Machine-learning estimates, not calculations

ML-r2SCAN+rVV10 run on C2/m TaSb2(10-1) on Pmn21 WTe2(001) finished: work of interfacial separation = 0.3 J m-2
ML-r2SCAN+rVV10 run on R-3m NaTmS2(10-14) on P4/nmm BiOCl(001) finished: work of interfacial separation = 0.5 J m-2